Wherever a method is named below, the value is a machine-learned estimate of what it would give, not a calculation or measurement. Some random noise has been added.

ML-estimated HSE puts the pairing energy (energy released on pairing) for neutral pair from neutral constituents for the (Sb_Zn + Ag_i) complex in zinc-blende ZnTe at 0.49 eV.
Entry for a pair made of substitutional La on the Al site and interstitial Zn in zinc-blende aluminum arsenide: ML-estimated HSE binding energy (positive if they attract) (between neutral defects) = 0.9 eV.
Evaluating the Eb (energy released on pairing) for neutral defects for a complex of C in an interstitial position and Cu in an interstitial position (C_i–Cu_i) in rhombohedral lanthanum aluminate (R-3c) with ML-estimated HSE gives 3.5 eV.
When the (Cd_{Y} + Alᵢ) complex in C-type Y₂O₃ is treated with ML-estimated HSE, the pair binding energy (neutral pair from neutral constituents, isolated defects minus complex) is about 5.9 eV.
[ML-estimated HSE] The E_bind for neutral pair from neutral constituents (energy released on pairing) for a vacancy of Ti next to interstitial Mo in anatase TiO2 (I41/amd) is about 8.9 eV.
The value we adopt for the ML-estimated HSE pair binding energy (energy released on pairing) for neutral pair from neutral constituents of a Be substitutional on Zn next to an interstitial Zr atom in zinc-blende ZnSe (F-43m) is 0.7 eV.
Result for fluorine in an interstitial position paired with fluorine in an interstitial position (F(i)–F(i)) in rutile GeO2 (P4_2/mnm, No. 136), ML-estimated HSE level, binding energy of the complex (positive means attraction) for neutral defects: 1.86 eV.
